formula	symmetry	case	method	remark	result
MgGaAl4	Cmcm	-	ML-DFT (r2SCAN)	-	predicted band gap 0.0 eV
tetragonal CuAlYTe4(110)	P4322	-	ML-DFT (r2SCAN)	-	surface energy 0.3 J/m²
trigonal GdYO2Se	P3m1	-	ML-DFT (r2SCAN)	-	mean electron effective mass 0.9 electron masses
rhombohedral antimony	R-3m	Te at infinite dilution	ML-r2SCAN+rVV10	-	heat of solution from its element 0.0 eV
monoclinic K2HfMgSeS3	P2/m	-	ML-r2SCAN+D4	-	bulk modulus 49 GPa
orthorhombic V6Si5 (010) on monoclinic YNbO4 (010)	-	-	ML-r2SCAN+rVV10	this method failed a lab check	work of separation 1.2 J/m²
cubic Li2AuSi(110)	F-43m	-	ML-DFT (r2SCAN)	-	work function 3.9 eV
tetragonal BaLa2MgO5	I4/mcm	-	ML-DFT (r2SCAN)	without LO-TO splitting	highest zone-center phonon frequency 670 cm⁻¹
orthorhombic PdSi (111) on Pu2C3-type Y2C3 (110)	-	-	ML-r2SCAN+rVV10	this method failed a lab check	work of separation 2.7 J/m²
film of cubic RbBr (110) on tetragonal Sr4As2O (001)	-	-	ML-r2SCAN+rVV10 with HSE06 band edges	-	valence offset (film less substrate) -3.4 eV
monoclinic K4NbCo5SnO12	C2	-	ML-r2SCAN+U	-	mean electron effective mass 4 electron masses
triclinic AgNi3F7	P-1	-	ML-DFT (r2SCAN)	-	predicted band gap 1.8 eV
hexagonal zinc(II) oxide	P63mc	substitutional cobalt impurity at the zinc site (Co_Zn)	ML-r2SCAN with HSE06 band edges	further charges may be stable	transition level above valence band (+1/0) 1.3 eV
amorphous Ni0.66Si0.2N0.14	-	-	ML-DFT (r2SCAN)	a learned potential made the glass	density 7.2 g/cm³
hexagonal indium(III) antimonide	P63mc	substitutional zinc impurity at the indium site (Zn_In)	ML-r2SCAN+rVV10 with HSE06 band edges	further charges may be stable	transition level above valence band (0/-1) 0.0 eV
tetragonal Pt3Ir4(107)	I4/mmm	-	ML-DFT (r2SCAN)	-	adsorption energy of O by r2SCAN 0.5 eV
Ba3Al gate electrode on a-Al2O3	-	-	ML-DFT (r2SCAN)	a learned potential made the glass; this method failed a lab check	effective work function 3.2 eV
P4/mmm FePt(101) on P63mc GaN(10-10)	-	-	ML-r2SCAN+rVV10	this method failed a lab check	work of separation 2.5 J/m²
tetragonal Pa2ReH(116)	I-4m2	-	ML-DFT (r2SCAN)	-	work function 3.3 eV
monoclinic Sc6P2Te3S	C2/m	-	ML-DFT-PBEsol	-	shear modulus 54 GPa
film of tetragonal SrO2 (001) on sillenite Bi12SiO20 (110)	-	-	ML-r2SCAN+rVV10 with HSE06 band edges	-	valence offset (film less substrate) 0.1 eV
rhombohedral LaNi2RhGa4	R-3m	-	ML-DFT (r2SCAN)	-	shear modulus 53 GPa
tetragonal Rb2Mg2HF5(211)	P4/mmm	-	ML-DFT (r2SCAN)	-	ionization potential 5.2 eV
GaP/Zn0.25Mg0.75S on GaSb(001)	-	-	ML-HSE06 + spin-orbit coupling	this method failed a lab check	electron barrier from the first layer into the second 0.8 eV